ML estimates

[ML-r2SCAN] Hf3TaRu4 [Pmmm]: lowest Drude plasma frequency = 3.70 eV
[ML-r2SCAN] Fe6Co5Ir [Immm]: lowest Drude plasma frequency = 5.62 eV
[ML-r2SCAN] Sc2MgCu2 [Cmmm]: lowest Drude plasma frequency = 3.54 eV
[ML-r2SCAN] Hf2Pt9Zn [Cm]: lowest Drude plasma frequency = 2.82 eV
[ML-r2SCAN] Hg2SnS [Pm]: lowest Drude plasma frequency = 2.04 eV
[ML-r2SCAN] YCrPt6 [P4/mmm]: lowest Drude plasma frequency = 3.20 eV
[ML-r2SCAN] Sc3AsTe3 [P21/m]: lowest Drude plasma frequency = 1.03 eV
[ML-r2SCAN] HfTiAg2Ge4 [P4mm]: lowest Drude plasma frequency = 3.42 eV
[ML-r2SCAN] CaFeIn5 [P4/mmm]: lowest Drude plasma frequency = 3.26 eV
[ML-r2SCAN] La8Mn8P8PdN3 [P4/n]: lowest Drude plasma frequency = 0.77 eV
[ML-r2SCAN] BaCa2BeZn2Sn3 [C2]: lowest Drude plasma frequency = 0.79 eV
[ML-r2SCAN+U] Ni2FePd3O8 [P-1]: lowest Drude plasma frequency = 0.71 eV